{"formula": "Ge42Sb20Te22Se16 glass", "xc": "ML-r2SCAN+D3", "remark": "a learned potential made the glass", "predicted electronic band gap ignoring tail states [eV]": 1.04}
{"formula": "amorphous As59Ta24Ti17 oxide", "xc": "ML-r2SCAN meta-GGA", "remark": "a learned potential made the glass", "predicted electronic band gap taking tail states into account [eV]": 3.21}
{"formula": "(Ta2O5)0.752(La2O3)0.152(SiO2)0.095 glass", "xc": "ML-r2SCAN meta-GGA", "remark": "a learned potential made the glass", "predicted electronic band gap taking tail states into account [eV]": 3.71}
{"formula": "amorphous Si20Ga13Ge11Se56", "xc": "ML-r2SCAN+D3", "remark": "a learned potential made the glass", "predicted electronic band gap ignoring tail states [eV]": 1.90}
{"formula": "amorphous As48Ga7S28Te17", "xc": "ML-HSE06 hybrid DFT", "remark": "a learned potential made the glass", "predicted electronic band gap ignoring tail states [eV]": 1.76}
{"formula": "amorphous As25Si12Se33S30", "xc": "ML-r2SCAN+D3", "remark": "a learned potential made the glass", "predicted electronic band gap ignoring tail states [eV]": 2.07}
{"formula": "amorphous Si69Mg31 oxide", "xc": "ML-HSE06 hybrid DFT", "remark": "a learned potential made the glass", "predicted electronic band gap taking tail states into account [eV]": 5.53}
{"formula": "amorphous Ti58La24Si18 oxide", "xc": "ML-HSE06 hybrid DFT", "remark": "a learned potential made the glass", "predicted electronic band gap taking tail states into account [eV]": 4.38}
{"formula": "amorphous Si70Al26Ti4 oxide", "xc": "ML-HSE06 hybrid DFT", "remark": "a learned potential made the glass", "predicted electronic band gap taking tail states into account [eV]": 4.89}
{"formula": "amorphous Si60Ti21La19 oxide", "xc": "ML-r2SCAN meta-GGA", "remark": "a learned potential made the glass", "predicted electronic band gap taking tail states into account [eV]": 3.40}
{"formula": "Mg0.54Y0.24Al0.22O0.849N0.254 glass", "xc": "ML-r2SCAN meta-GGA", "remark": "a learned potential made the glass", "predicted electronic band gap taking tail states into account [eV]": 2.68}
{"formula": "amorphous Sc48Sb27Ti25 oxynitride with 25% N", "xc": "ML-HSE06 hybrid DFT", "remark": "a learned potential made the glass", "predicted electronic band gap taking tail states into account [eV]": 3.17}
{"formula": "Al0.57Ge0.43O1.044N0.447 glass", "xc": "ML-r2SCAN meta-GGA", "remark": "a learned potential made the glass", "predicted electronic band gap taking tail states into account [eV]": 2.92}
{"formula": "Si12As14S74 glass", "xc": "ML-r2SCAN+D3", "remark": "a learned potential made the glass", "predicted electronic band gap ignoring tail states [eV]": 2.45}
{"formula": "Ge4As29Se6S61 glass", "xc": "ML-HSE06 hybrid DFT", "remark": "a learned potential made the glass", "predicted electronic band gap ignoring tail states [eV]": 2.73}
{"formula": "Ge44Si20Se36 glass", "xc": "ML-HSE06 hybrid DFT", "remark": "a learned potential made the glass", "predicted electronic band gap ignoring tail states [eV]": 1.74}
{"formula": "(Sc2O3)0.48(SiO2)0.4(La2O3)0.12 glass", "xc": "ML-HSE06 hybrid DFT", "remark": "a learned potential made the glass", "predicted electronic band gap taking tail states into account [eV]": 5.42}
{"formula": "Ge10Si19Se55S16 glass", "xc": "ML-r2SCAN+D3", "remark": "a learned potential made the glass", "predicted electronic band gap ignoring tail states [eV]": 2.10}
{"formula": "Ge48Si6Se46 glass", "xc": "ML-HSE06 hybrid DFT", "remark": "a learned potential made the glass", "predicted electronic band gap ignoring tail states [eV]": 1.76}
{"formula": "amorphous Ga39As19Te38S4", "xc": "ML-r2SCAN+D3", "remark": "a learned potential made the glass", "predicted electronic band gap ignoring tail states [eV]": 1.42}
{"formula": "amorphous Mg60Ti34Ga6 oxide", "xc": "ML-r2SCAN meta-GGA", "remark": "a learned potential made the glass", "predicted electronic band gap taking tail states into account [eV]": 3.28}
{"formula": "Si0.53Ti0.26La0.21O0.967N0.618 glass", "xc": "ML-r2SCAN meta-GGA", "remark": "a learned potential made the glass", "predicted electronic band gap taking tail states into account [eV]": 2.21}
{"formula": "amorphous As62Ta21Mg17 oxynitride with 23% N", "xc": "ML-HSE06 hybrid DFT", "remark": "a learned potential made the glass", "predicted electronic band gap taking tail states into account [eV]": 3.45}
{"formula": "Ge46Sb9Se45 glass", "xc": "ML-r2SCAN+D3", "remark": "a learned potential made the glass", "predicted electronic band gap ignoring tail states [eV]": 1.31}
{"formula": "amorphous Ge91Al9 oxynitride with 11% N", "xc": "ML-HSE06 hybrid DFT", "remark": "a learned potential made the glass", "predicted electronic band gap taking tail states into account [eV]": 3.98}
{"formula": "amorphous Ge33As18Se49", "xc": "ML-r2SCAN+D3", "remark": "a learned potential made the glass", "predicted electronic band gap ignoring tail states [eV]": 1.47}
{"formula": "Ge34Si11Sb12S43 glass", "xc": "ML-HSE06 hybrid DFT", "remark": "a learned potential made the glass", "predicted electronic band gap ignoring tail states [eV]": 1.89}
{"formula": "As53Te32Se15 glass", "xc": "ML-HSE06 hybrid DFT", "remark": "a learned potential made the glass", "predicted electronic band gap ignoring tail states [eV]": 1.54}
{"formula": "Ga9Si13S78 glass", "xc": "ML-HSE06 hybrid DFT", "remark": "a learned potential made the glass", "predicted electronic band gap ignoring tail states [eV]": 2.86}
{"formula": "(Ta2O5)0.91(La2O3)0.09 glass", "xc": "ML-r2SCAN meta-GGA", "remark": "a learned potential made the glass", "predicted electronic band gap taking tail states into account [eV]": 3.60}
{"formula": "Si0.58Al0.38Sr0.04O1.517N0.169 glass", "xc": "ML-HSE06 hybrid DFT", "remark": "a learned potential made the glass", "predicted electronic band gap taking tail states into account [eV]": 4.91}
{"formula": "Mg0.62Si0.38O0.734N0.431 glass", "xc": "ML-HSE06 hybrid DFT", "remark": "a learned potential made the glass", "predicted electronic band gap taking tail states into account [eV]": 3.81}